Within ML-DFT-r2SCAN, Na2Al(SH)4Cl (P4/nmm, tetragonal) is found to have an ω_max of 2966 cm^-1.